LaYInAlO6 [P-1], (103) surface; ML-DFT-r2SCAN; surface energy 1.37 J/m2
Ca10Zr15Ni9Pt6 [P-6m2]; ML-DFT-r2SCAN; shear modulus 29.6 GPa
P6322 CaTa4O11(10-12) on Pna21 MgGeN2(100); ML-r2SCAN+rVV10 with HSE06 band edges; valence offset (film less substrate) -1.29 eV
CaCuS3O10 [Cc]; ML-DFT-r2SCAN; static dielectric constant 6.8
Sn4As3 in contact with GaSb(100); ML-DFT-r2SCAN; interface energy 0.40 J/m²
Fm-3m NiSi2(110) on I41/amd LuPO4(110); ML-r2SCAN+rVV10 with HSE06 band edges (remark: this method failed a lab check); electron barrier 3.22 eV
Ac3O4I [P4/mmm]; ML-DFT-r2SCAN; static dielectric constant 16.9
Na2TaVSe6 [P3]; ML-r2SCAN+rVV10; formation energy -0.95 eV/atom
BaLa2Zn3 [P4/mmm]; ML-DFT-r2SCAN; formation energy -0.26 eV/atom
Pmn21 WTe2(001)/R3c LiTaO3(11-20); ML-r2SCAN+rVV10 with HSE06 band edges (remark: this method failed a lab check); electron barrier 1.61 eV
Cu2CdSnTe2S2 [C2]; ML-DFT-r2SCAN (remark: without LO-TO splitting); highest zone-center phonon frequency 301 cm-1
1L TiS3/PtTe interface; ML-r2SCAN+rVV10 with HSE06 band edges (remark: this method failed a lab check); electron barrier 0.36 eV
I41/a BaMoO4(001)/Pca21 HfO2(100); ML-r2SCAN+rVV10 with HSE06 band edges; valence offset (film less substrate) -0.61 eV
ScGaAl2O6 [R3], Nb atom occupying an O lattice site; ML-r2SCAN+rVV10 with HSE06 band edges (remark: further charges may be stable); transition level above valence band (+1/0) 4.06 eV
a-Pt–Bi–Sb (76 at.% Pt, 15 at.% Bi and 9 at.% Sb); ML-r2SCAN with HSE06's shift (remark: a learned potential made the glass; this method failed a lab check); predicted Tauc gap 2.62 eV
Hf2Fe4GaP [P4/mmm]; ML-DFT-r2SCAN; shear modulus 130 GPa
Rh8Au2Te [C2/m], (001) surface; ML-DFT-r2SCAN; work function 4.71 eV
Ge2In2O7/4H-SiC interface; ML-r2SCAN with hybrid band edges (remark: a learned potential made the glass; this method failed a lab check); electron barrier -1.58 eV
MoP2O7 [P21/c]; ML-r2SCAN+U; mean electron effective mass 8.2 m_e
SrCo2B3Te4Se6 [Pmmn]; ML-DFT-HSE06; predicted band gap 0.00 eV
Zn3SnO5 [Pmn21]; ML-DFT-HSE06; predicted band gap 2.36 eV
Cmcm TiSi2(021)/R-3 In6WO12(12-3-1); ML-r2SCAN+rVV10 with HSE06 band edges (remark: this method failed a lab check); electron barrier -0.06 eV
Sr2Pd5Zn4 [Fmmm]; ML-DFT-r2SCAN; plasma frequency 3.82 eV
Y3AlIr2PtIn2 [Cm]; ML-DFT-r2SCAN; plasma frequency 3.45 eV